Properties predicted by machine learning for real and hypothetical materials (not calculations).

We ran ML-r²SCAN+rVV10 on the Ba2HfS4(001)/CaZn2As2(10-11) interface and found that its shortest distance across is 2.4 Å.

We ran ML-r²SCAN+rVV10 on the Sr2Nb2O7(010)/MgPd(110) interface and found that its shortest distance across is 2.1 Å.

When the PtSi(011)/RuSb2(110) interface is calculated with ML-r²SCAN+rVV10, the shortest distance across is 2.5 Å.

We ran ML-r²SCAN+rVV10 on the CuGaS2(110)/MoN(10-11) interface, fit 3 and found that its shortest distance across is 2.0 Å.

We ran ML-r²SCAN+rVV10 on the ZrSiS(001)/BaZnOS(010) interface and found that its shortest distance across is 3.0 Å.

When the MnPt(101)/Zn2PN3(100) interface is calculated with ML-r²SCAN+rVV10, the shortest distance across is 2.1 Å.

We ran ML-r²SCAN+rVV10 on the PdCoO2(0001)/Pd2Ge(11-21) interface and found that its shortest distance across is 2.4 Å.

We ran ML-r²SCAN+rVV10 on I4/m Ti5Te4(110) on I-42d CuPN2(100) and found that its shortest distance across is 1.9 Å.

When the CdZnTe2(100) [zincblende (110)]/trigonal GeO2(01-11) interface, fit 2 is calculated with ML-r²SCAN+rVV10, the shortest distance across is 1.9 Å.

When the Ag2F(01-11)/SrBiO3(011) interface is calculated with ML-r²SCAN+rVV10, the shortest distance across is 2.2 Å.

We ran ML-r²SCAN+rVV10 on the BeTe(110)/cubic C(111) interface and found that its shortest distance across is 1.8 Å.

When the Cu(100)/W5Si3(100) interface is calculated with ML-r²SCAN+rVV10, the shortest distance across is 2.3 Å.

When the RuTe2(110)/BaZrO3(110) interface, fit 2 is calculated with ML-r²SCAN+rVV10, the shortest distance across is 2.2 Å.

When the RuO2(100)/Cr2AlC(10-10) interface is calculated with ML-r²SCAN+rVV10, the shortest distance across is 1.7 Å.

We ran ML-r²SCAN+rVV10 on P63/mmc MnTe(10-10) on Fm-3m Al(100) and found that its shortest distance across is 2.7 Å.

We ran ML-r²SCAN+rVV10 on the NaInS2(10-14)/PrNbO4(110) interface, fit 2 and found that its shortest distance across is 2.2 Å.